{"formula": "a-Se-S-As-Ga (25 at.% S, 21 at.% As and 5 at.% Ga, balance Se)", "xc": "an ML model of a learned potential", "mass density ρm [g cm⁻³]": 3.75}
{"formula": "ZrBi on an In2AsP(110) substrate", "xc": "ML-r2SCAN with HSE06 band edges", "remark": "this method failed a lab check", "ΦBn [eV]": -0.20}
{"formula": "In3GaSb4", "sg": "P-43m", "case": "Ga_In + In_Ga antisite pair, charge: 0", "xc": "ML-r2SCAN+rVV10", "swap energy ΔE_swap for two nearby atoms [eV]": -0.10}
{"formula": "C in hcp Co at 600 K", "xc": "ML-r2SCAN meta-GGA", "free energy change per solute atom on segregation from the bulk to grain boundaries [eV]": -0.56}
{"formula": "La3In5", "sg": "Cmmm", "xc": "ML-r2SCAN meta-GGA", "K0 [GPa]": 51.2}
{"formula": "Na2LiP7(01-11) surface", "sg": "P321", "xc": "ML-r2SCAN+rVV10", "ionization potential [eV]": 4.50}
{"formula": "Ca(BrO3)2", "sg": "P-3", "xc": "ML-r2SCAN meta-GGA", "electronic contribution to the dielectric constant": 2.91}
{"formula": "MgTi5Cu4", "sg": "P4/mmm", "xc": "ML-r2SCAN meta-GGA", "estimated band gap Eg [eV]": 0.00}
{"formula": "Ba2Ca4Nb3N9(10-1) surface", "sg": "P-1", "case": "from the bulk band edges", "xc": "ML-HSE06 hybrid DFT", "ionization potential [eV]": 3.05}
{"formula": "NbSi2 on an AlAs(001) substrate", "xc": "ML-r2SCAN meta-GGA", "energy per unit interface area [J/m²]": 1.70}
{"formula": "a-Se-Zr-Ge-Te (24 at.% Zr, 20 at.% Ge and 19 at.% Te, balance Se)", "xc": "ML-r2SCAN+rVV10", "remark": "a learned potential made the glass", "elastic modulus [GPa]": 35.8}
{"formula": "BaSn(SO4)2", "sg": "P-1", "xc": "ML-r2SCAN meta-GGA", "remark": "without LO-TO splitting", "highest Γ-point phonon frequency [cm⁻¹]": 1192}
{"formula": "Bi2Re3O12", "sg": "P-3m1", "case": "neutral missing rhenium atom, Re-rich", "xc": "ML-r2SCAN meta-GGA", "formation energy E_f [eV]": 2.88}
{"formula": "Ru2Si on a GaN(10-10) substrate", "xc": "ML-r2SCAN meta-GGA", "energy per unit interface area [J/m²]": 1.88}
{"formula": "a-Si-Sb-As-Ge (28 at.% Sb, 17 at.% As and 11 at.% Ge, balance Si)", "xc": "ML-r2SCAN+rVV10", "remark": "a learned potential made the glass", "energy of formation from the elements [eV atom⁻¹]": 0.14}
{"formula": "LaNi3 on a diamond(001) substrate", "xc": "ML-r2SCAN meta-GGA", "energy per unit interface area [J/m²]": 3.20}